Surrogate-model predictions

Bi(0001) (R-3m) grown on Gd<sub>2</sub>BiO<sub>2</sub>(001) (I4/mmm) by ML-r2SCAN+rVV10 → work of separation 1.37 J m⁻²
YbHg(110) (Pm-3m) grown on ZrH<sub>2</sub>(101) (I4/mmm) by ML-r2SCAN+rVV10 → work of separation 1.77 J m⁻²
TiC(100) (Fm-3m) grown on Mg(10-10) (P6<sub>3</sub>/mmc) by ML-r2SCAN+rVV10 → work of separation 1.87 J m⁻²
Sn(101) (I4<sub>1</sub>/amd) grown on ThN(111) (Fm-3m) by ML-r2SCAN+rVV10 → work of separation 2.6 J m⁻²
Rh(110) (Fm-3m) grown on HfSiO<sub>4</sub>(110) (I4<sub>1</sub>/amd) by ML-r2SCAN+rVV10 (remark: this method failed a lab check: work of separation) → work of separation 1.09 J m⁻²
Nb<sub>5</sub>Ge<sub>3</sub>(101) (I4/mcm) grown on Ti<sub>5</sub>Te<sub>4</sub>(100) (I4/m) by ML-r2SCAN+rVV10 → work of separation 1.64 J m⁻²
BaMoO<sub>3</sub>(110) (Pm-3m) grown on RbLuS<sub>2</sub>(0001) (R-3m) by ML-r2SCAN+rVV10 (remark: this method failed a lab check: work of separation) → work of separation 0.26 J m⁻²
P6/mmm TiB2(10-12) on R-3m Bi2Se3(0001) by ML-r2SCAN+rVV10 (remark: this method failed a lab check: work of separation) → work of separation 1.89 J m⁻²
ZnGeAs<sub>2</sub>(101) (I-42d) grown on Li<sub>2</sub>O(111) (Fm-3m) by ML-r2SCAN+rVV10 → work of separation 0.36 J m⁻²
ScPt(111) (Pm-3m) grown on CsCl(110) (Pm-3m) by ML-r2SCAN+rVV10 (remark: this method failed a lab check: work of separation) → work of separation 0.71 J m⁻²
Pm-3m Sc3InN(110) on Pm-3m HoHg(111) by ML-r2SCAN+rVV10 → work of separation 2.34 J m⁻²
CaMg<sub>2</sub>N<sub>2</sub>(10-11) (P-3m1) grown on HgCdO<sub>2</sub>(11-1) (C2/m) by ML-r2SCAN+rVV10 → work of separation 1.64 J m⁻²
InN(0001)B (P6<sub>3</sub>mc) grown on RbI(100) (Fm-3m) by ML-r2SCAN+rVV10 → work of separation 0.57 J m⁻²
HoHg(110) (Pm-3m) grown on TaB<sub>2</sub>(10-12) (P6/mmm) by ML-r2SCAN+rVV10 → work of separation 3.13 J m⁻²
NbC(100) (Fm-3m) grown on Tm(10-10) (P6<sub>3</sub>/mmc) by ML-r2SCAN+rVV10 → work of separation 2.76 J m⁻²
Pt<sub>2</sub>Si(100) (I4/mmm) grown on PdCoO<sub>2</sub>(0001) (R-3m) by ML-r2SCAN+rVV10 → work of separation 4.21 J m⁻²
Hf<sub>3</sub>Ge<sub>2</sub>(100) (P4/mbm) grown on Ni<sub>3</sub>C(11-23) (R-3c) by ML-r2SCAN+rVV10 → work of separation 4.41 J m⁻²
TiRe(100) (Pm-3m) grown on MnAl(001) (P4/mmm) by ML-r2SCAN+rVV10 → work of separation 5.19 J m⁻²
ZrH<sub>2</sub>(112) (I4/mmm) grown on Tb<sub>2</sub>O<sub>2</sub>Te(103) (I4/mmm) by ML-r2SCAN+rVV10 (remark: this method failed a lab check: work of separation) → work of separation 1.54 J m⁻²
RuO<sub>2</sub>(101) (P4<sub>2</sub>/mnm) grown on YRh<sub>2</sub>(111) (Fd-3m) by ML-r2SCAN+rVV10 → work of separation 4 J m⁻²
K(100) (Im-3m) grown on ZrAl<sub>3</sub>(001) (I4/mmm) by ML-r2SCAN+rVV10 → work of separation 0.87 J m⁻²
TiSi(001) (Pnma) grown on PdCoO<sub>2</sub>(0001) (R-3m) by ML-r2SCAN+rVV10 → work of separation 4.86 J m⁻²
CoSn<sub>2</sub>(100) (I4/mcm) grown on AlSb(110) (F-43m) by ML-r2SCAN+rVV10 (remark: this method failed a lab check: work of separation) → work of separation 0.89 J m⁻²
TaN(11-20) (P-6m2) grown on HoHg(111) (Pm-3m) by ML-r2SCAN+rVV10 → work of separation 3.09 J m⁻²